Approximate values: calculated results with some random noise added.

In approximate DFT (r2SCAN), the pair binding energy (C_N⁻ + F_N²⁺ → (C_N-F_N)⁺, > 0 is attractive) associated with a F–C defect pair (F_N–C_N) in wurtzite GaN (P6₃mc) is about 1.2 eV.
When a vacancy–Ta defect pair (v_O–Ta_Sn) in tetragonal rutile SnO₂ is treated with approximate hybrid DFT (HSE06), the pair binding energy (EF at the CBM, > 0 is attractive) is -0.61 eV.
The pair binding energy (Ga_Zn⁺ + v_O²⁺ → (Ga_Zn-v_O)³⁺, > 0 is attractive) for a vacancy–Ga defect pair (v_O–Ga_Zn) in ZnGaInO₄ (P2/m, ordered arrangement of the alloy atoms), according to approximate DFT (r2SCAN), is about -0.7 eV.
Property: pair binding energy (Li_Zn⁻ + Sn_In⁺ → (Li_Zn-Sn_In)⁰, > 0 is attractive); system: a Sn–Li defect pair (Sn_In–Li_Zn) in ZnGaInO₄ (P2/m, ordered arrangement of the alloy atoms); approximate DFT (r2SCAN) value: about 0.5 eV.
Checked the approximate hybrid DFT (HSE06) pair binding energy (EF at the VBM, > 0 is attractive) for a N–In defect pair (N_As–In_Ga) in zinc-blende GaAs and got about 0.39 eV.
Checked the approximate DFT (r2SCAN) pair binding energy (S_C⁻ + S_C⁰ → (S_C-S_C)⁻, > 0 is attractive) for a S–S defect pair (S_C–S_C) in C (Fd3̄m) and got about 2.6 eV.
Entry for a Ta–C defect pair (Ta_Zr–C_O) in baddeleyite (ZrO₂) (remark: the host may rearrange around C_O–Ta_Zr(+7); C_O–Ta_Zr(+7) may not be converged; C_O(+6) may not be converged): approximate hybrid DFT (HSE06) pair binding energy (Fermi level at the host's own trapped hole's level, > 0 is attractive) = -1.06 eV.
Entry for a C–B defect pair (Cᵢ–B_Si) in 4H-SiC (P6₃mc): approximate DFT (r2SCAN) pair binding energy (B_Si⁻ + Cᵢ²⁺ → (B_Si-Cᵢ)⁺, > 0 is attractive) = about 3.90 eV.
The approximate PBE0 number for the pair binding energy (v_In⁰ + Hᵢ⁺ → (v_In-Hᵢ)⁺, > 0 is attractive) of a H–vacancy defect pair (Hᵢ–v_In) in cubic In₂O₃ (remark: the host may rearrange around v_In–H_i(+1)) is about 1.49 eV.
The approximate DFT (r2SCAN) functional places the pair binding energy (v_Hf⁰ + Hᵢ⁺ → (v_Hf-Hᵢ)⁺, > 0 is attractive) for a H–vacancy defect pair (Hᵢ–v_Hf) in HfO₂ (Pca2₁) (remark: the host may rearrange around v_Hf–H_i(+1); v_Hf(0) can rearrange into a lower defect; the host may rearrange around v_Hf(0); v_Hf can rearrange into a lower defect) at 1.8 eV.
We report the approximate hybrid DFT (HSE06) pair binding energy (EF at the CBM, > 0 is attractive) for an oxygen divacancy (v_O–v_O) in ordered Hf₀.₅Zr₀.₅O₂ (Pc, ordered arrangement of the alloy atoms) as about 0.17 eV.
What does approximate hybrid DFT (HSE06) give for the pair binding energy (EF at midgap, > 0 is attractive) of a S–Mg defect pair (S_O–Mg_Si) in alpha-quartz SiO₂? 1.27 eV.
The pair binding energy (C_N⁺ + P_Si⁺ → (C_N-P_Si)²⁺, > 0 is attractive) for C on N's site next to P on Si's site in β-Si3N4 (P63/m), according to approximate hybrid DFT (HSE06), is -0.10 eV.
Approximate hybrid DFT (HSE06) | B on Si's site next to C on N's site in Si2N2O (Cmc21) (remark: B_Si–C_N can rearrange into a lower defect) | pair binding energy (EF at midgap, > 0 is attractive) | -0.32 eV
In the case of a Mg–F defect pair (Mg_Ga–F_O) in β-Ga₂O₃, the pair binding energy (F_O⁺ + Mg_Ga⁻ → (F_O-Mg_Ga)⁰, > 0 is attractive) from approximate DFT (r2SCAN) is 0.8 eV.
The pair binding energy (EF at the VBM, > 0 is attractive) for a Hf–Hf defect pair (Hf_Si–Hf_Si) in α-quartz SiO₂, according to approximate hybrid DFT (HSE06), is about 0.5 eV.
